Predictions of a model fitted to DFT for materials that may not exist

ML-DFT (r2SCAN) run on orthorhombic La3Pd4Pt8C3 [Immm] finished: Drude plasma frequency calculated with r2SCAN = 2.75 eV
ML-hybrid DFT (HSE06) run on monoclinic CaAc2TiO6 [P21/c] finished: enthalpy of formation = -3.41 eV atom⁻¹
ML-DFT (r2SCAN) run on monoclinic Ti5Zn3TcPt9Au2 [C2] finished: free-carrier plasma frequency = 2.49 eV
ML-HSE06+SOC run on GaAs/AlAs0.625Sb0.375 on InP(001) (remark: this method failed a lab check) finished: conduction band offset (AlAs0.625Sb0.375 relative to GaAs) = 0.56 eV